Surrogate-model predictions (not calculations):

[ML-r2SCAN and r2SCAN+rVV10] InSI [C2, No. 5]: electronic permittivity = 4.9
[ML-HSE06 hybrid DFT] Sr7ZnW16O48 [Cm, No. 8]: electronic permittivity = 4.2
[ML-r2SCAN meta-GGA] Sm3OsO7 [Pmm2, No. 25]: electronic permittivity = 5.2
[ML-HSE06 hybrid DFT] CsAsCl4 [P2_1, No. 4]: electronic permittivity = 3.0
[ML-HSE06 hybrid DFT] Bi3O2F5 [P2/c]: electronic permittivity = 3.7
[ML-HSE06 hybrid DFT] Cs3W2Cl9 [P6_3/mmc, No. 194]: electronic permittivity = 3.1
[ML-r2SCAN meta-GGA] TlBiSnS3 [P2_1/m, No. 11]: electronic permittivity by r2SCAN = 12
[ML-r2SCANh] SrCaGa4O8 [Imm2, No. 44]: electronic permittivity = 3.1
[ML-r2SCAN meta-GGA] CaGaTiN3 [Cc, No. 9]: electronic permittivity = 6.0
[ML-HSE06 hybrid DFT] GaTiAsO6 [Pc, No. 7]: electronic permittivity = 4.7
[ML-r2SCAN meta-GGA] InSbP2 [P-421m]: electronic permittivity by r2SCAN = 16
[ML-r2SCAN meta-GGA] LiCdAl3Si3O12 [P-3, No. 147]: electronic permittivity = 2.6